ML estimates (not simulated directly).

With ML-r²SCAN+rVV10, we obtain for Y₄RuCl₆ in Pbam, orthorhombic a formation enthalpy of -2.08 eV per atom.

With an ML model of the study of adsorption in HSE06+D4 (starting from r²SCAN's structures), we obtain for Ir₂Au₃(100) in Pmmn, orthorhombic a CO adsorption energy (HSE06+D4) of -1.25 eV.